# Values estimated by a neural network for possibly hypothetical materials (not calculations)

Task: estimate the ML-r2SCAN+rVV10 and r2SCAN result for BaCaGa8S14 (space group P213).
Answer: maximum longitudinal g coefficient 39 mV m/N

Q: What does ML-DFT (r2SCAN) give for Zn4Al6O13 (space group I-43m, no. 217)?
A: The maximum longitudinal g coefficient is 17 mV m/N.

Q: What does ML-DFT (r2SCAN) give for Au2O3 (space group Fdd2)?
A: The maximum longitudinal g coefficient is 47 mV m/N.

Task: estimate the ML-r2SCAN+rVV10 and r2SCAN result for NaAlSSe (space group I212121).
Answer: maximum longitudinal g coefficient 173 mV m/N

Q: What does ML-DFT (r2SCAN) give for LiLaZn3P8 (space group Pna21, no. 33)?
A: The maximum longitudinal g coefficient is 13 mV m/N.

Task: estimate the ML-DFT (r2SCAN) result for Ga4Ag3B3O12 (space group Pna21, no. 33).
Answer: maximum longitudinal g coefficient 37 mV m/N

Task: estimate the ML-DFT (r2SCAN) result for C8H10K4O13 (space group C2, no. 5).
Answer: maximum longitudinal g coefficient 154 mV m/N

Q: What does ML-DFT (r2SCAN) give for ZnTl2O4 (space group P4122, no. 91)?
A: The maximum longitudinal g coefficient is 3 mV m/N.

Q: What does ML-r2SCAN+rVV10 and r2SCAN give for BaCu2SiSe4 (space group P3221, no. 154)?
A: The maximum longitudinal g coefficient is 12 mV m/N.

Q: What does ML-DFT (r2SCAN) give for RaB5O7F3 (space group Cmc21, no. 36)?
A: The maximum longitudinal g coefficient is 118 mV m/N.

Task: estimate the ML-DFT (r2SCAN) result for lithium amide (space group I-4, no. 82).
Answer: maximum longitudinal g coefficient 65 mV m/N

Q: What does ML-DFT (r2SCAN) give for La2Ag2O2SeS (space group P4mm)?
A: The maximum longitudinal g coefficient is 14 mV m/N.

Q: What does ML-r2SCAN+U and HSE06 give for Si3B7O13Cl (space group F-43c, no. 219)?
A: The maximum longitudinal g coefficient is 66 mV m/N.

Q: What does ML-r2SCAN+U and HSE06 give for V3B7O13H (space group F-43c)?
A: The maximum longitudinal g coefficient is 22 mV m/N.

Q: What does ML-r2SCAN and HSE06 give for LaScMoO6 (space group P312)?
A: The maximum longitudinal g coefficient is 15 mV m/N.

Q: What does ML-r2SCAN+U and HSE06 give for FrFe2F6 (space group P42nm, no. 102)?
A: The maximum longitudinal g coefficient is 23 mV m/N.

Q: What does ML-DFT (r2SCAN) give for Zr2FePdBi2 (space group I-42d)?
A: The maximum longitudinal g coefficient is 43 mV m/N.

Q: What does ML-DFT (r2SCAN) give for SnBi12As4Pb3O28 (space group Pmn21)?
A: The maximum longitudinal g coefficient is 57 mV m/N.

Q: What does ML-DFT (r2SCAN) give for Hg2CdMgS4 (space group I-42m, no. 121)?
A: The maximum longitudinal g coefficient is 98 mV m/N.

Task: estimate the ML-DFT (r2SCAN) result for Ag2CaSiSe2S2 (space group C2, no. 5).
Answer: maximum longitudinal g coefficient 163 mV m/N

Task: estimate the ML-r2SCAN and HSE06 result for Sr2BeZrS5 (space group Cmc21, no. 36).
Answer: maximum longitudinal g coefficient 52 mV m/N

Task: estimate the ML-DFT (r2SCAN) result for CaGe4O9 (space group P321).
Answer: maximum longitudinal g coefficient 8 mV m/N

Q: What does ML-DFT (r2SCAN) give for Cs4GeSb2Se8S2 (space group Imm2)?
A: The maximum longitudinal g coefficient is 125 mV m/N.

Task: estimate the ML-DFT (r2SCAN) result for trisodium phosphate (space group P63, no. 173).
Answer: maximum longitudinal g coefficient 92 mV m/N